# Learned estimates of DFT results for materials that may not exist

Calculations on As_O in indium antimonate in P2₁/c, no. 14 with ML-HSE06 (remark: further charges may be stable) yield a donor level (1+/0) above E_v of 2.22 eV.
Calculations on P_Se in Rb₂Se₂ in P6̄2m, no. 189 with ML-DD-RSH-CAM (remark: further charges may be stable) yield a donor level (1+/0) above E_v of 1.28 eV.
With ML-DD-RSH-CAM, we obtain for Va_S in InMgYS₄ in Imma, no. 74 (remark: further charges may be stable) a donor level (1+/0) above E_v of 2.16 eV.
Calculations on Va_N in silicon mononitride in Cmc2₁, no. 36 with ML-DD-RSH-CAM (remark: further charges may be stable) yield a donor level (1+/0) above E_v of 2.05 eV.
With ML-HSE06, we obtain for Mn_Zn in K₂Zn(H₂P₂O₇)₂·2H₂O in P1̄, no. 2 (remark: further charges may be stable) a donor level (1+/0) above E_v of 2.38 eV.
Calculations on Hf_Sm in CuSm₂RbS₄ in Cmcm, no. 63 with ML-DD-RSH-CAM (remark: further charges may be stable; 4f levels left out) yield a donor level (1+/0) above E_v of 2.39 eV.
Calculations on Y on Sc's site in Ba2ScTaO6 in Fm-3m with ML-HSE06 (remark: further charges may be stable) yield a donor level (1+/0) above E_v of 0.34 eV.
Calculations on Sb_Ge in germania in Ia3̄, no. 206 with ML-r2SCAN+rVV10 with HSE06 band edges (remark: further charges may be stable) yield a donor level (1+/0) above E_v of 3.90 eV.
Calculations on B_Te in Al₄Zr₃GeTeO₁₆ in C2, no. 5 with ML-r2SCAN with HSE06 band edges (remark: further charges may be stable) yield a donor level (1+/0) above E_v of 1.03 eV.
Calculations on Va_Ba in Ag₂Ba₅F₁₂ in C2/m, no. 12 with ML-HSE06 (remark: further charges may be stable) yield a donor level (1+/0) above E_v of 0.37 eV.
With ML-HSE06, we obtain for As_Ge in calcium metagermanate in Pnma, no. 62 (remark: further charges may be stable) a donor level (1+/0) above E_v of 3.71 eV.
Calculations on Sr_S in Ca₅SrS₆ in C2/m, no. 12 with ML-r2SCAN+rVV10 with HSE06 band edges (remark: further charges may be stable) yield a donor level (1+/0) above E_v of 2.97 eV.